Machine-learned estimates follow: all values approximate what the named method would give, and none is a calculation or measurement. Some random noise has been added.

Property: work of separation after relaxation; system: Ag(001) on VC(001) (rock salt structure) with O at an areal density of 2.6 nm^-2 between them (remark: not checked against measurements); ML-estimated r2SCAN value: about 0.59 J/m².
In ML-estimated r2SCAN+rVV10, the relaxed work of adhesion associated with Tl(0001) on ZrC(001) (rock salt structure) with O at 9.9 atoms per nm² where the two meet (remark: this method has passed no lab check, and failed one on pairs that react) is about 0.8 J/m².
As for an interface holding S at an areal density of 3.7 nm^-2 between Cu(111) and SiO2(101) (α-cristobalite structure) (remark: this method failed a lab check: a work of adhesion's change between two substrates), the work of separation (relaxed, with the impurity staying on whichever surface gives the lower energy) with ML-estimated r2SCAN+rVV10 comes out at 0.4 J/m².
The ML-estimated r2SCAN+rVV10 number for the separation energy per unit area (after relaxation, impurity kept on the side that minimizes the energy) of V-ended V3Si(001) (A15 structure) covered first with 0.42 ML of H and then with Mo(110) (remark: this method has passed no lab check, and failed one on pairs that react) is 3.9 J/m².
Note that the ML-estimated r2SCAN interfacial work of separation for the interface between Cr(110) and TaN(10-10) (tungsten carbide structure) containing a sheet density of 1.1e15 B atoms per cm² (remark: not checked against measurements) is about 2.15 J/m².
Estimated relaxed work of adhesion for NiGe(011) (MnP structure) coated with Fe(110), with a sheet density of 4.7e14 N atoms per cm² at the boundary (remark: not checked against measurements) (ML-estimated r2SCAN): 2.2 J/m2.
The ML-estimated r2SCAN+rVV10 value of the work of separation for Pd(001)/β-silicon nitride-type Si3N4(0001) with 12.0 atoms of S per square nanometre between film and substrate (remark: this method failed its lab check) is 0.9 J/m2.
For the film-substrate work of separation (including relaxation, with the impurity remaining on the surface where it is more stable) of the Ag(111)/W5Si3-type Mo5Si3(101) interface with Cl at an areal density of 11.5 nm^-2 (remark: this method has passed no lab check, and failed one on pairs that react), ML-estimated r2SCAN+rVV10 yields 1.08 J/m2.
System: the AgMg(110)/ZrO2(111) (baddeleyite structure) boundary decorated with B impurities at 7.4e14 cm⁻² (remark: not checked against measurements); functional: ML-estimated r2SCAN; work of adhesion (energy per area to part the interface into relaxed surfaces, leaving the impurity where the energy is lower): about 0.8 J/m².
The work of separation obtained with ML-estimated r2SCAN+rVV10 for Cd(0001)/Al2O3(100) (β-gallia structure) with Si at an areal density of 12.3 nm^-2 between film and substrate (remark: this method failed a lab check: a work of adhesion's change between two substrates) is about 0.4 J/m².
The ML-estimated r2SCAN+rVV10 prediction for the relaxed film-substrate work of separation of an interface holding 9.8e14 atoms/cm² of Cl between Pd(001) and wolframite-type InTaO4(-111) (remark: this method failed a lab check: a work of adhesion's change between two substrates) is about 0.3 J/m2.
